Surrogate-model predictions

cubic barium zirconate (110)/tetragonal lanthanum oxychloride (001) stack by ML-r²SCAN+rVV10 → W_sep 0.56 J/m²
P63/mmc Zr(0001) on Fm-3m SrF2(110) by ML-r²SCAN+rVV10 (remark: this method failed a lab check: work of separation) → W_sep 0.85 J/m²
hexagonal SrPd5(10-10)/hcp thallium(10-11) stack by ML-r²SCAN+rVV10 → W_sep 2.68 J/m²
hexagonal tantalum disilicide (0001)/rhombohedral Y6WO12(10-11) stack by ML-r²SCAN+rVV10 (remark: this method failed a lab check: work of separation) → W_sep 1.89 J/m²